Read every value below as a machine-learned estimate of what the stated method would give, not as a calculation or measurement. Some random noise has been added.

The relaxed separation work for Sn(100) deposited over 0.80 ML of Cl on TiN(001) (rock salt structure) (remark: not checked against measurements), according to ML-estimated r2SCAN, is 0.34 J/m².
Result for Si-ended RuSi(111) (caesium chloride structure) coated with Pb(111), with 13.7 B atoms per square nanometre at the boundary (remark: this method has passed no lab check, and failed one on pairs that react), ML-estimated r2SCAN+rVV10 level, interfacial work of separation: 1.0 J/m².
If you need the relaxed work of separation (impurity left on the energetically preferred surface) for tugarinovite-type MoO2(-101) covered first with Zr at an areal density of 4.9 nm^-2 and then with Cu(111) (remark: not checked against measurements), ML-estimated r2SCAN gives about 1.18 J/m².
The ML-estimated r2SCAN functional places the work of separation after relaxation for Mo(110) bonded to rock salt-type NaCl(110) with 4.6e14 C atoms per square centimetre in between (remark: not checked against measurements) at 0.20 J/m2.
Our ML-estimated r2SCAN estimate of the relaxed work of adhesion for an interface holding N at 2/3 monolayer coverage between Au(001) and CrB-type VB(111) (remark: not checked against measurements) is 0.60 J/m2.
With the ML-estimated r2SCAN+rVV10 functional, the relaxed separation work for Zn(0001) on AlF3(11-20) (rhombohedral trifluoride structure) with S at an areal density of 12.3 nm^-2 between them (remark: this method failed a lab check: a work of adhesion's change between two substrates) works out to 0.21 J/m2.
The short answer is that the ML-estimated r2SCAN relaxed interfacial work of separation for Ag(111) bonded to Hf-ended aluminium diboride-type HfB2(0001) with B at 13.5 atoms per nm² in between (remark: not checked against measurements) is 2.37 J/m2.
For RuAl(110) on rock salt-type VC(110) with a sheet density of 5.5e14 S atoms per cm² trapped beneath the film (remark: not checked against measurements), the relaxed separation work (lower of the values for leaving the impurity on the film or on the substrate) expected from ML-estimated r2SCAN is 1.0 J/m2.
ML-estimated r2SCAN interfacial work of separation for the Ta(110)/BaO-ended BaTiO3(001) (cubic perovskite structure) junction incorporating Mg at a coverage of 0.42 ML (remark: not checked against measurements): 1.1 J/m2.
Q: What is the ML-estimated r2SCAN+rVV10 separation energy per unit area (after relaxation, impurity kept on the side that minimizes the energy) for an interface holding H at 6.4 atoms per nm² between CuAu(101) and Co2Si-type Ni2Si(210) (remark: this method has passed no lab check, and failed one on pairs that react)? A: 2.19 J/m².
We report the ML-estimated r2SCAN impurity-modified work of separation for the Pd(111)-on-Ta2C(01-12) (anti-CdI2 structure) interface carrying a sheet density of 9.9e14 C atoms per cm² (remark: not checked against measurements) as about 2.9 J/m2.
For Sr(111)/W-ended WC(0001) (tungsten carbide structure) with a sheet density of 8.5e14 Ti atoms per cm² between film and substrate (remark: not checked against measurements), we find the ML-estimated r2SCAN work of adhesion (energy per area to part the interface into relaxed surfaces, leaving the impurity where the energy is lower) to be 1.4 J/m2.
For Bi(0001) on WO3(001) (monoclinic tungsten trioxide structure) with Mn at 9.2 atoms per nm² where the two meet (remark: not checked against measurements), the work of separation at the ML-estimated r2SCAN level of theory is about 0.05 J/m².
Going by ML-estimated r2SCAN+rVV10, the film-substrate work of separation (including relaxation, with the impurity remaining on the surface where it is more stable) for FeSi-type CoSi(001) coated with Ga(010), with 6.3e14 Cl atoms per square centimetre at the boundary (remark: this method has passed no lab check, and failed one on pairs that react) should be about 1.0 J/m².
If ML-estimated r2SCAN+rVV10 is used for Au(111) on ζ-Fe2N-type W2C(111) with 12.2 atoms of F per square nanometre where the two meet (remark: this method has passed no lab check, and failed one on pairs that react), the resulting work of separation is 0.23 J/m2.
